Estimated by a model fitted to DFT

compound	method	remark	W_sep [J m-2]
CsN3(110) (I4/mcm) grown on SnSe2(0001) (P-3m1)	ML-predicted r2SCAN+rVV10	-	0.1
IrGe(001) (Pnma) grown on Ca2Ga2O5(010) (Ima2)	ML-predicted r2SCAN+rVV10	this method failed a lab check: work of separation	1.6
P-62m Pt2Ge(10-11) on P4/mmm TiAl(101)	ML-predicted r2SCAN+rVV10	-	3.8
Ta2N(0001) (P-31m) grown on Ti8C5(0001) (R-3m)	ML-predicted r2SCAN+rVV10	-	6.3
CoPt(101) (P4/mmm) grown on RuO2(110) (P42/mnm)	ML-predicted r2SCAN+rVV10	-	1.6
In(001) (I4/mmm) grown on Au(110) (Fm-3m)	ML-predicted r2SCAN+rVV10	-	2.1
TaS2(0001) (P63/mmc) grown on NdS2(100) (P21/c)	ML-predicted r2SCAN+rVV10	this method failed a lab check: work of separation	0.6
CrCl3(0001) (R-3) grown on FeAs2(010) (Pnnm)	ML-predicted r2SCAN+rVV10	-	0.3
YGe3(021) (Cmcm) grown on Co(10-10) (P63/mmc)	ML-predicted r2SCAN+rVV10	-	3
I4/m Ti5Te4(100) on P4/nmm ZrS(001)	ML-predicted r2SCAN+rVV10	-	0.4
Ti2AlC(0001) (P63/mmc) grown on Ir2Si(100) (Pnma)	ML-predicted r2SCAN+rVV10	-	5.5
Mg(10-10) (P63/mmc) grown on Rb2TeCl6(100) (Fm-3m)	ML-predicted r2SCAN+rVV10	this method failed a lab check: work of separation	0.3
Ta3N5(001) (Cmcm) grown on KAgO(110) (I4/mmm)	ML-predicted r2SCAN+rVV10	-	1.6
Sc3InN(110) (Pm-3m) grown on AgGaSe2(101) (I-42d)	ML-predicted r2SCAN+rVV10	this method failed a lab check: work of separation	2.1
V(110) deposited on polar orthorhombic hafnia-type HfO2(110)	ML-predicted r2SCAN+rVV10	this method failed a lab check: a work of adhesion's change between two substrates	2.6
Rh(001) deposited on WC-terminated W2C(110)	ML-predicted r2SCAN+rVV10	this method has passed no lab check, and failed one on pairs that react	5.2
Ti3Al(10-10) (P63/mmc) grown on ScB2(11-20) (P6/mmm)	ML-predicted r2SCAN+rVV10	-	3.8
Sr3Ti2O7(001) (I4/mmm) grown on CaGe2O5(010) (P-1)	ML-predicted r2SCAN+rVV10	-	0.6
Pd(111) deposited on Y-terminated YB2(11−21)	ML-predicted r2SCAN+rVV10	this method has passed no lab check, and failed one on pairs that react	3.3
TiH2(112) (I4/mmm) grown on PdS(100) (P42/m)	ML-predicted r2SCAN+rVV10	this method failed a lab check: work of separation	2.4
KCl(100) (Fm-3m) grown on HgCdO2(010) (C2/m)	ML-predicted r2SCAN+rVV10	-	0.4
Al(001) deposited on ScB2(10−11)	ML-predicted r2SCAN+rVV10	this method has passed no lab check, and failed one on pairs that react	2.5
Mo3B2(201) (P4/mbm) grown on PdAs2(110) (Pa-3)	ML-predicted r2SCAN+rVV10	-	2.9
YbPd(110) (Pm-3m) grown on GdNbO4(110) (C2/c)	ML-predicted r2SCAN+rVV10	this method failed a lab check: work of separation	1.7
TlSbTe2(0001) (R-3m) grown on Si(100) (Fd-3m)	ML-predicted r2SCAN+rVV10	-	0.7
ZnAl2Se4(100) (I-4) grown on CaHCl(001) (P4/nmm)	ML-predicted r2SCAN+rVV10	-	0.2
Pbcn MgTe2O5(001) on Cmc21 Gd3GaO6(110)	ML-predicted r2SCAN+rVV10	-	0.9
CoGa(110) (Pm-3m) grown on Ti5Te4(110) (I4/m)	ML-predicted r2SCAN+rVV10	-	1.3
RbSmO2(0001) (R-3m) grown on SbI3(0001) (R-3)	ML-predicted r2SCAN+rVV10	-	0.3
TaB(010) (Cmcm) grown on SrZnO2(100) (Pnma)	ML-predicted r2SCAN+rVV10	this method failed a lab check: work of separation	2.2
P-3m1 Sc2C(01-11) on Fm-3m LaSb(100)	ML-predicted r2SCAN+rVV10	-	1.4
Al(110) (Fm-3m) grown on CaBr2(110) (Pnnm)	ML-predicted r2SCAN+rVV10	this method failed a lab check: work of separation	0.2